Machine-learning estimates, not calculations

cubic NaCl (110) deposited on double perovskite Ca3WO6 (010) / ML-r2SCAN+rVV10 / ideal work of separation: 0.9 J/m^2
cubic TaN (100) deposited on tetragonal Ni2B (110) / ML-r2SCAN+rVV10 / ideal work of separation: 3.1 J/m^2
orthorhombic NiSi (001) deposited on orthorhombic ZnGeN2 (100) / ML-r2SCAN+rVV10 (remark: this method failed a lab check: work of separation) / ideal work of separation: 3.4 J/m^2
I4/mcm Zr2Ni(101) on Pbam Ru5Si3(010) / ML-r2SCAN+rVV10 / ideal work of separation: 4.6 J/m^2
tetragonal CoSn2 (101) deposited on hexagonal Ru (10-10) / ML-r2SCAN+rVV10 / ideal work of separation: 3.3 J/m^2
hexagonal LaCu2 (0001) deposited on trigonal Sb2Te (0001) / ML-r2SCAN+rVV10 / ideal work of separation: 1.8 J/m^2
antifluorite Rh2P (110) deposited on tetragonal BaMoO4 (001) / ML-r2SCAN+rVV10 (remark: this method failed a lab check: work of separation) / ideal work of separation: 0.8 J/m^2
CsCl-type VTc (110) deposited on bixbyite Ho2O3 (110) / ML-r2SCAN+rVV10 (remark: this method failed a lab check: work of separation) / ideal work of separation: 2 J/m^2